Throughout this document, values are a machine-learned model's estimates of what the named functional would produce, not calculations or measurements. Some random noise has been added.

The value we adopt for the ML-estimated r²SCAN+rVV10 interfacial work of separation (both surfaces relaxed, impurity retained by the one that binds it more strongly) of CuAu(101) on Ti-terminated TiB2(0001) with 2/3 ML of O trapped beneath the film (remark: this method has passed no lab check, and failed one on pairs that react) is about 0.5 J m-2.
For BaO(001) covered first with 13.1 atoms of C per square nanometre and then with Co(0001) (remark: this method failed a lab check: a work of adhesion's change between two substrates), we find the ML-estimated r²SCAN+rVV10 work of separation to be 1.3 J m-2.
If ML-estimated HSE06 is used for Ru on Si's site next to interstitial vanadium in ZrSiO4 (I41/amd), the resulting binding energy of the complex for neutral pair from neutral constituents (positive = bound) is 5.8 eV.
Evaluating the best-site segregation energy for substitutional Bi on the Si site at the junction of Pt3Pb and Si(001) (remark: an idealized interface) with ML-estimated r²SCAN gives -0.9 eV.
Density functional theory with ML-estimated HSE06 puts the cluster binding energy (isolated neutral vacancy and dopants minus the neutral cluster) for a vacancy with three Se and one S on neighbouring lattice sites in diamond-cubic Ge (Fd-3m) at about 8.11 eV.
This section concerns baddeleyite-type HfO2(001) coated with Cd(0001), with 7.6e14 H atoms per square centimetre at the boundary (remark: this method failed a lab check: a work of adhesion's change between two substrates), whose work of separation (relaxed, with the impurity staying on whichever surface gives the lower energy) in ML-estimated r²SCAN+rVV10 is 0.5 J m-2.
Within ML-estimated HSE06, the binding energy (positive if they attract) (between neutral defects) for a Pd–Zn defect pair (Pd$_{i}$–Zn$_{Si}$) in Si-I comes to about 2.0 eV.
The interfacial segregation energy for substitutional Be at the Co/Si(001) interface (remark: an idealized interface), according to ML-estimated r²SCAN, is -1.8 eV.
The table lists the ML-estimated HSE06 incremental binding energy (separate cluster and interstitial minus the combined complex, all neutral) for interstitial Ag trapped by a vacant site bordered by one Be in substitutional positions in Ge as about 3.4 eV.
For interstitial F located at the Si(110)/VN boundary (remark: an idealized interface), we find the ML-estimated r²SCAN solute segregation energy (energy with the dopant at its preferred interface site less that with it in the semiconductor) to be -1.3 eV.
Next is an added N atom on top of the layer and one B atom adsorbed on the sheet on neighbouring sites in monolayer MoSe2, where ML-estimated HSE06 puts the binding energy (cost of moving the two defects far apart, all species neutral) at about 2.0 eV.
This section concerns the Cr(110)/α-cristobalite-type SiO2(101) junction incorporating 4.1 C atoms per square nanometre (remark: not checked against measurements), whose work of separation after relaxation in ML-estimated r²SCAN is about 0.08 J m-2.
